tetragonal Ni3PtSi2 in P4mm / ML-r2SCAN meta-GGA / plasma energy: 3.98 eV
orthorhombic TlSrBr2F in Cmcm / ML-r²SCAN+rVV10 / mh: 1.84 m_0